Estimated by a model fitted to DFT

Crystal, Case, Method, Remark, Result
polar orthorhombic HfO2, Re_Hf substitution beside an I_O substitution, estimated HSE06, shallow levels aren't counted, location of ε(-4/-5) above the valence band edge 5.94 eV
α-Al2O3, Cu_Al substitution paired with a C interstitial, ML-predicted HSE06, shallow levels aren't counted, +2/+1 charge-state transition energy above the VBM 2.64 eV
4H-SiC, F_C-Li_i complex, ML-HSE06, shallow levels aren't counted, transition level above valence band (+1/0) 2.25 eV